ML-r2SCAN+rVV10 gives BaMgSe₂ (space group Pmc2₁) an energy offset between the first and second valence bands of 0.040 eV.
ML-r2SCAN+rVV10 predicts that TlNaPbSe2 (space group C2/m) has an energy offset between the first and second valence bands of 0.502 eV.
ML-r2SCAN meta-GGA predicts that FrP3S8 (space group P-3) has an energy offset between the first and second valence bands of 0.060 eV.
ML-r2SCAN meta-GGA gives Li₃CuF₆ (space group R-3) an energy offset between the first and second valence bands of 0.002 eV.
ML-r2SCAN+rVV10 gives Ba2SrTe2Se (space group P-3m1) an energy offset between the first and second valence bands of 0.002 eV.
ML-r2SCAN+rVV10 gives CsLiThS3 (space group Imm2) an energy offset between the first and second valence bands of 0.024 eV.
ML-r2SCAN+rVV10 gives C18H10Br2N2Se2S (space group C2/c) an energy offset between the first and second valence bands of 0.002 eV.
ML-r2SCAN meta-GGA gives CaCuF₄ (space group I4/mcm) an energy offset between the first and second valence bands of 0.003 eV.
ML-r2SCAN+rVV10 predicts that Zr₃SeCl₇ (space group P3m1) has an energy offset between the first and second valence bands of 0.020 eV.
ML-r2SCAN+rVV10 gives Rb2ThCl8 (space group C2/m) an energy offset between the first and second valence bands of 0.076 eV.
ML-r2SCAN+rVV10 predicts that Rb₃GaTe₃ (space group C2/m) has an energy offset between the first and second valence bands of 0.007 eV.
ML-r2SCAN meta-GGA predicts that tarbuttite (Zn₂(PO₄)(OH)) has an energy offset between the first and second valence bands of 0.081 eV.